Estimates for ideal, clean interfaces

When CuSe₂ (010)/Nb₃Pt (110) is calculated with surrogate r2SCAN+rVV10, the work of separation is 3.9 J/m².

We ran surrogate r2SCAN+rVV10 on YB₂ (10-10)/TmIn₃ (110) and found that its work of separation is 2.9 J/m².

We ran surrogate r2SCAN+rVV10 on Pnnm Ti2Se(100) on Fm-3m Ag(111) and found that its work of separation is 2.2 J/m².

We ran surrogate r2SCAN+rVV10 on Cu₃Al (021)/Li (111) and found that its work of separation is 2.1 J/m².

When FeNi₃ (111)/MnBi (10-10) is calculated with surrogate r2SCAN+rVV10, the work of separation is 2.3 J/m².

When Mo (110)/NbC (100) is calculated with surrogate r2SCAN+rVV10, the work of separation is 3.8 J/m².

When NbFeSb (110)/K₂PdCl₄ (201) is calculated with surrogate r2SCAN+rVV10, the work of separation is 0.9 J/m².

We ran surrogate r2SCAN+rVV10 on Cmcm Zr3AlN(021) on I4/mmm Hf3Te2(001) and found that its work of separation is 1.4 J/m².

We ran surrogate r2SCAN+rVV10 on CsS (011)/MgCN₂ (01-12) and found that its work of separation is 0.3 J/m².

When MgO₂H₂ (0001)/BaSiO₃ (001) is calculated with surrogate r2SCAN+rVV10, the work of separation is 0.7 J/m².

When Pnma TiB(001) on R-3m Y2C(0001) is calculated with surrogate r2SCAN+rVV10, the work of separation is 3 J/m².

When Zr₅Te₄ (100)/LuS (100) is calculated with surrogate r2SCAN+rVV10, the work of separation is 0.6 J/m².

When TaNi₃ (001)/LaAsTe (100) is calculated with surrogate r2SCAN+rVV10 (remark: this method failed a lab check: work of separation), the work of separation is 2.3 J/m².

We ran surrogate r2SCAN+rVV10 on P4/mbm Nb3Si2(100) on P63/mmc Re(0001) and found that its work of separation is 4.3 J/m².

We ran surrogate r2SCAN+rVV10 on BaTe (100)/t-ZrO₂ (100) and found that its work of separation is 0.5 J/m².

We ran surrogate r2SCAN+rVV10 on P4/mmm MnAl(001) on Pmmm KAuO2(010) (remark: this method failed a lab check: work of separation) and found that its work of separation is 0.2 J/m².